Learned estimates of DFT results for possibly hypothetical materials

| formula | symmetry | case | theory | remark | result |
|---|---|---|---|---|---|
| Sr (001)/Nb2O5 (100) stack | - | - | ML-r2SCAN+rVV10 | this method failed a lab check | interfacial work of adhesion (bounded above by 2γ of the metal) 0.91 J/m2 |
| PbCoF6 | P-1, no. 2 | at 300 K | ML-r2SCAN+U+rVV10 | - | coherence contribution to lattice thermal conductivity in percent 8.5 |